Read every value below as a machine-learned estimate of what the stated method would give, not as a calculation or measurement. Some random noise has been added.

ML-predicted r2SCAN relaxed film-substrate work of separation for the interface between Au (001) and CrB-structured TaB (101) containing 11.4 atoms of hydrogen per square nanometre (remark: not checked against measurements): 0.79 J/m².
The ML-predicted r2SCAN result for the relaxed work of separation (cost per unit area of detaching the film, with the impurity on the more favourable face) of Cu3Au (111) on rock salt-structured MgO (001) with boron at 10.6 atoms per nm² between them (remark: not checked against measurements) is about 0.6 J/m².
Our ML-predicted r2SCAN estimate of the relaxed separation work (lower of the values for leaving the impurity on the film or on the substrate) for Sr (001) deposited over sulfur at 0.50 monolayer coverage on litharge-structured SnO (001) (remark: not checked against measurements) is 0.5 J/m².
The ML-predicted r²SCAN+rVV10 result for the relaxed work of adhesion of the Pt (001)/monoclinic tungsten trioxide-structured WO3 (010) boundary decorated with 3.6e14 fluorine atoms per square centimetre (remark: this method failed a lab check: a work of adhesion's change between two substrates) is 1.19 J/m².
